Estimates for ideal, clean interfaces

SrCuAs(10-10) (P63/mmc)/Cu2ZnGeTe4(001) (I-4)
functional: ML-estimated r²SCAN+rVV10
work of separation: 1.3 J/m²

NbB2(10-11) (P6/mmm)/BeS(110) (F-43m)
functional: ML-estimated r²SCAN+rVV10
remark: this method failed a lab check: work of separation
work of separation: 0.8 J/m²

R-3m Bi4Se3(0001) on I41/amd Sn(100)
functional: ML-estimated r²SCAN+rVV10
work of separation: 0.5 J/m²

Zr3Te(110) (I-4)/CrB(010) (Cmcm)
functional: ML-estimated r²SCAN+rVV10
work of separation: 4.8 J/m²

I4/mcm Mo5Si3(100) on P6222 NbSi2(10-10)
functional: ML-estimated r²SCAN+rVV10
work of separation: 4.3 J/m²

Ra(100) (Im-3m)/PaAs(100) (Fm-3m)
functional: ML-estimated r²SCAN+rVV10
work of separation: 0.8 J/m²

Co2FeAl(100) (Fm-3m)/MoB(001) (I41/amd)
functional: ML-estimated r²SCAN+rVV10
work of separation: 4.9 J/m²

In(101) (I4/mmm)/Pb3O4(110) (Pbam)
functional: ML-estimated r²SCAN+rVV10
remark: this method failed a lab check: work of separation
work of separation: 0.8 J/m²

NbAu2(10-11) (P6/mmm)/HfN(100) (Fm-3m)
functional: ML-estimated r²SCAN+rVV10
work of separation: 2.6 J/m²

ZrB2(0001) (P6/mmm)/BP(110) (F-43m)
functional: ML-estimated r²SCAN+rVV10
remark: this method failed a lab check: work of separation
work of separation: 3.7 J/m²

Be(0001)–Sr-terminated orthorhombic perovskite-type SrSnO3(010) interface
functional: ML-estimated r²SCAN+rVV10
remark: this method failed a lab check: a work of adhesion's change between two substrates
work of separation: 1 J/m²

HfB2(10-11) (P6/mmm)/RbBr(100) (Fm-3m)
functional: ML-estimated r²SCAN+rVV10
remark: this method failed a lab check: work of separation
work of separation: 0.5 J/m²

CrB(111) (Cmcm)/LaNbO4(110) (C2/c)
functional: ML-estimated r²SCAN+rVV10
remark: this method failed a lab check: work of separation
work of separation: 0.9 J/m²

PrMg(111) (Pm-3m)/MoO2(101) (P42/mnm)
functional: ML-estimated r²SCAN+rVV10
work of separation: 3.4 J/m²

Rb2S3(010) (Cmc21)/CdO(100) (Fm-3m)
functional: ML-estimated r²SCAN+rVV10
work of separation: 0.5 J/m²

RbLaSe2(0001) (R-3m)/ZnTe(111)B (F-43m)
functional: ML-estimated r²SCAN+rVV10
work of separation: 0.5 J/m²

Ni(001) on Zr-ended ZrB2(0001) (aluminium diboride structure)
functional: ML-estimated r²SCAN+rVV10
remark: this method has passed no lab check, and failed one on pairs that react
work of separation: 5.1 J/m²

Mo(110) (Im-3m)/AlGaAs2(112) (P-4m2) [zincblende (110)]
functional: ML-estimated r²SCAN+rVV10
remark: this method failed a lab check: work of separation
work of separation: 2.7 J/m²

V3Sb(100) (Pm-3n)/Pt(111) (Fm-3m)
functional: ML-estimated r²SCAN+rVV10
work of separation: 4.7 J/m²

CuAl(10-1) (C2/m)/CoAl(100) (Pm-3m)
functional: ML-estimated r²SCAN+rVV10
work of separation: 5.3 J/m²

Pt2Te3(0001) (R-3m)/Re(10-10) (P63/mmc)
functional: ML-estimated r²SCAN+rVV10
work of separation: 2 J/m²

Cu2GeTe3(121) (Imm2)/Li2Se(110) (Fm-3m)
functional: ML-estimated r²SCAN+rVV10
remark: this method failed a lab check: work of separation
work of separation: 0.4 J/m²

NbN(10-12) (P-6m2)/Tl(0001) (P63/mmc)
functional: ML-estimated r²SCAN+rVV10
work of separation: 2.2 J/m²

YIr2(111) (Fd-3m)/Zr3Al3C5(0001) (P63/mmc)
functional: ML-estimated r²SCAN+rVV10
work of separation: 3.1 J/m²

P6/mmm HfB2(0001) on R-3c Cr2O3(0001)
functional: ML-estimated r²SCAN+rVV10
remark: this method failed a lab check: work of separation
work of separation: 2.9 J/m²

WSi2(101) (I4/mmm)/Ti3AlC(110) (Pm-3m)
functional: ML-estimated r²SCAN+rVV10
work of separation: 5.1 J/m²

Ni3B(010) (Pnma)/YNi2(111) (Fd-3m)
functional: ML-estimated r²SCAN+rVV10
work of separation: 4.3 J/m²

Hf5Si3(10-10) (P63/mcm)/Gd2BiO2(001) (I4/mmm)
functional: ML-estimated r²SCAN+rVV10
work of separation: 2.8 J/m²

AlTi4N3(0001) (P63/mmc)/V(111) (Im-3m)
functional: ML-estimated r²SCAN+rVV10
work of separation: 4.1 J/m²

R-3m Bi(01-12) on R-3c GaF3(10-14)
functional: ML-estimated r²SCAN+rVV10
remark: this method failed a lab check: work of separation
work of separation: 0.4 J/m²

LaSn3(100) (Pm-3m)/SiO2(001) (I-42d)
functional: ML-estimated r²SCAN+rVV10
remark: this method failed a lab check: work of separation
work of separation: 2.1 J/m²

P4/mmm CuAu(110) on Fm-3m LaH2(111)
functional: ML-estimated r²SCAN+rVV10
work of separation: 2.3 J/m²